β-SiB3, paired B-on-Si and Si-on-B antisites, charge: 0; ML-r2SCAN meta-GGA; E_f (close antisite pair) 1.09 eV
Hf2CoIn (No. 12), paired Hf-on-Co and Co-on-Hf antisites, charge: 0; ML-r2SCAN meta-GGA; E_f (close antisite pair) 2.21 eV
La7S (No. 155), paired La-on-S and S-on-La antisites, charge: 0; ML-r2SCAN meta-GGA; E_f (close antisite pair) 2.20 eV
Sr2Mg(BO3)2 (No. 166), paired Mg-on-B and B-on-Mg antisites, charge: 0; ML-r2SCAN meta-GGA; E_f (close antisite pair) 3.29 eV
BaAu (Pnma), Au and Ba on each other's sites, charge: 0; ML-r2SCAN meta-GGA; E_f (close antisite pair) 3.52 eV
Ga3C (No. 115), paired C-on-Ga and Ga-on-C antisites, charge: 0; ML-r2SCAN meta-GGA; E_f (close antisite pair) 2.78 eV
Zr3TiAl2O11 (No. 2), paired Al-on-Ti and Ti-on-Al antisites, charge: 0; ML-r2SCAN meta-GGA; E_f (close antisite pair) 0.65 eV
Li6Al (No. 166), paired Li-on-Al and Al-on-Li antisites, charge: 0; ML-r2SCAN meta-GGA; E_f (close antisite pair) 0.58 eV
Y6Sc3Ga8Cu12 (I4/mmm), Y and Cu on each other's sites, charge: 0; ML-r2SCAN meta-GGA; E_f (close antisite pair) 2.29 eV
RhTiRuSe4 (No. 8), paired Rh-on-Ti and Ti-on-Rh antisites, charge: 0; ML-r2SCAN meta-GGA; E_f (close antisite pair) 0.51 eV
Y4Sn2Sb (I-42d), Sn and Y on each other's sites, charge: 0; ML-r2SCAN meta-GGA; E_f (close antisite pair) 3.61 eV
Zr2Rh5Si3 (No. 36), paired Si-on-Rh and Rh-on-Si antisites, charge: 0; ML-r2SCAN meta-GGA; E_f (close antisite pair) 1.83 eV
ScCuGe (No. 44), paired Ge-on-Cu and Cu-on-Ge antisites, charge: 0; ML-r2SCAN meta-GGA; E_f (close antisite pair) 1.33 eV
PdCuAg4 (C2/m), Ag and Pd on each other's sites, charge: 0; ML-r2SCAN meta-GGA; E_f (close antisite pair) -0.03 eV
Ruddlesden-Popper Sr2CoO4, paired Co-on-Sr and Sr-on-Co antisites, charge: 0; ML-r2SCAN+U; E_f (close antisite pair) 5.45 eV
Nd3NiAlS7 (P63), S and Ni on each other's sites, charge: 0; ML-r2SCAN meta-GGA; E_f (close antisite pair) 3.70 eV
Pr2HfTiAg2Te4S4 (No. 29), paired Ag-on-Pr and Pr-on-Ag antisites, charge: 0; ML-r2SCAN meta-GGA; E_f (close antisite pair) 1.57 eV
LaYIrGa (No. 38), paired Ir-on-Ga and Ga-on-Ir antisites, charge: 0; ML-r2SCAN meta-GGA; E_f (close antisite pair) 0.63 eV
La2Pt3Sb (No. 69), paired Pt-on-La and La-on-Pt antisites, charge: 0; ML-r2SCAN meta-GGA; E_f (close antisite pair) 4.71 eV
TlAl3As4 (Pmn21), As and Tl on each other's sites, charge: 0; ML-r2SCAN+rVV10; E_f (close antisite pair) 2.35 eV
Sc3BeN (No. 221), paired Sc-on-Be and Be-on-Sc antisites, charge: 0; ML-r2SCAN meta-GGA; E_f (close antisite pair) 3.98 eV
Sc3C2 (P2/m), C and Sc on each other's sites, charge: 0; ML-r2SCAN meta-GGA; E_f (close antisite pair) 8.38 eV
Zn2Cd7Hg7Te16 (No. 84), paired Hg-on-Zn and Zn-on-Hg antisites, charge: 0; ML-r2SCAN+rVV10; E_f (close antisite pair) -0.01 eV
La3Pt4N7 (C2/m), N and Pt on each other's sites, charge: 0; ML-r2SCAN meta-GGA; E_f (close antisite pair) 2.64 eV